Properties predicted by machine learning for materials that may not exist (not calculations).

Crystal & Symmetry & System & Theory & Migration barrier [eV] \\
\hline
SiTe2Se2 & P21 & Se migration by the vacancy mechanism, charge: -2, path: the easiest & ML-HSE06 on a learned potential's paths & 0.78 \\
magnesium tungsten oxide & P2/c & oxygen diffusion via vacancies, ion charge: -2, path: the easiest & ML-r2SCAN on a learned potential's paths & 1.24 \\
zinc orthostannate & Cmmm & oxygen diffusion via vacancies, ion charge: -2, path: the easiest & ML-r2SCAN on a learned potential's paths & 1.03 \\
LaRh2Mg2Si & P4/mmm & Rh migration by the interstitial mechanism, path: the easiest & ML-r2SCAN on a learned potential's paths & 0.85 \\